Compound  Space group  Functional  Fraction of incident sunlight absorbed by an opaque specimen [%]
La5HfSbO2  I4cm  ML-r2SCAN+rVV10  44.3
Al5Ca9Co6Ga11Ir4  No. 160  ML-r²SCAN  43.5
PRu5Si2Ta2  No. 127  ML-r²SCAN  48.0
La-Fe-In compound La12FeIn3  No. 123  ML-r²SCAN  33.9
yttrium platinum silicide Y2Pt12Si7  No. 147  ML-r²SCAN  45.4
Rh2CuB  Cmcm  ML-r²SCAN  38.4
Hf-Ta-W compound HfTaW4  No. 216  ML-r²SCAN  42.3
Nb-Bi compound NbBi  No. 187  ML-r²SCAN  44.9
Fe-Au-Al-Ga compound FeAuAlGa  No. 47  ML-r²SCAN  41.9
lanthanum yttrium zinc silicide LaY2Zn9Si3  No. 63  ML-r²SCAN  42.3
Mn5Pt5Rh5Ti3Zr2  No. 216  ML-r²SCAN  44.0
terbium boride TbB12  No. 225  ML-r²SCAN  50.9